# Surrogate-model predictions (not first-principles results)

Calculations on glassy Al0.7Nb0.3O1.8 with ML-r2SCAN+rVV10 (remark: a learned potential made the glass) yield a formation energy of -3.1 eV atom⁻¹.

With ML-r2SCAN, we obtain for Mg6Al4Cu11Pd5 (space group Cmc21) a formation enthalpy of -0.3 eV atom⁻¹.

Calculations on a (1 1 2) slab of BeTl3Cl5 (space group I4/mcm, #140) (from the bulk band edges) with ML-r2SCAN+rVV10 yield a VBM depth below vacuum of 6.4 eV.

With ML-r2SCAN+rVV10 with HSE06 band edges, we obtain for the interface between Ca(001) and Sc2O3(110) (bixbyite type) an electron injection barrier of 1.0 eV.